Compound & Space group & Theory & Hole polaron binding [meV] \\
\hline
Cd4Al6O13 & #11 & ML-r2SCAN & 369 \\